These calculated values have been blurred a little, so none is exact

| formula | space group | case | method | remark | result |
|---|---|---|---|---|---|
| HfZrO4 | - | interstitial W in the +2 charge state, ordered ferroelectric | approximate HSE06 | - | migration energy (along [0 0 1]) 2.74 eV |
| wurtzite BeO | - | Cu_i in charge state +1 | approximate r2SCAN | - | rate-limiting migration barrier (within the (0 0 1) plane) 0.32 eV |
| Sc2O3 | Ia-3 | interstitial Pd diffusion, bixbyite, charge 0 | approximate HSE06 | - | kinetic barrier to long-range diffusion (in all three dimensions) 0.65 eV |
| α-Al2O3 | - | Ca_Al with a neighbouring V_Al with charge -4 | approximate r2SCAN | 2 of the search's elastic bands or relaxations gave no result, which could hide a lower path; The guest and the vacancy have formal charges of one sign, so they may repel, and be kept together only by the definition | migration enthalpy (within the (0 0 1) plane) 2.69 eV |
| 4H-SiC | - | interstitially diffusing Cu [+1] | approximate HSE06 | - | migration barrier (in all three dimensions) 1.47 eV |
| CaF2 | Fm-3m | Zr atom at an interstitial site in the +4 charge state, fluorite-type | approximate r2SCAN | 2 of the search's elastic bands or relaxations gave no result, which could hide a lower path; In r2SCAN a form with the displaced host atom further from the guest, or the host further rearranged, lies up to 0.8 eV below the lowest compact form; The r2SCAN search in 324 sites also met a path whose top is at only about 2.4 eV; The lowest form's or the saddle's largest moves, in the smaller cell and then in HSE06, add up to over 0.8 Å, so HSE06's value is less sure | kinetic barrier to long-range diffusion (in all three dimensions) 2.41 eV |
| cubic BN | - | Cl on interstitial sites with charge +1 | approximate r2SCAN | - | rate-limiting migration barrier (in all three dimensions) 2.82 eV |
| Pt | Fm-3m | vacancy-mediated palladium diffusion, fcc, on Pt's site, paired with a vacancy of Pt | approximate r2SCAN | - | migration enthalpy (in all three dimensions) 1.42 eV |
| HfSiO4 | I41/amd | mobile interstitial P in the -1 charge state, zircon-type | approximate HSE06 | - | migration energy (along [0 0 1]) 1 eV |
| AlAs | F-43m | Ag_i [+1], zinc-blende | approximate HSE06 | - | long-range migration barrier (in all three dimensions) 0.29 eV |
| Si2N2O | - | mobile interstitial Cr in the +2 charge state, orthorhombic, unpaired electrons: 4 | approximate HSE06 | - | activation energy for migration (along [0 0 1]) 0.41 eV |
| bulk 2H-MoS2 | - | Ag_i in the +1 charge state | approximate r2SCAN | - | long-range migration barrier (within the (0 0 1) plane) 0.54 eV |
| wurtzite AlN | - | 0 state of Si in interstitial configuration | approximate r2SCAN | - | rate-limiting migration barrier (within the (0 0 1) plane) 0.9 eV |
| SnO | P4/nmm | C_O with a neighbouring V_O, q = 0, tetragonal | approximate r2SCAN | - | rate-limiting migration barrier (within the (0 0 1) plane) 0.94 eV |
| In0.5Ga0.5As, with In and Ga in alternate (001) planes (the real alloy is mostly random) | - | Fe interstitial in charge state +1, unpaired electrons: 3 | approximate HSE06 | The search reached its limit of time before it had tried every likely hop, so a lower path is likelier than usual | activation energy for migration (within the (0 0 1) plane) 0.67 eV |
| La2O3 | P-3m1 | Cr migration by the interstitial mechanism, hexagonal, charge +3, unpaired electrons: 3 | approximate HSE06 | The lowest form's or the saddle's largest moves, in the smaller cell and then in HSE06, add up to over 0.8 Å, so HSE06's value is less sure | diffusion barrier (within the (0 0 1) plane) 1.73 eV |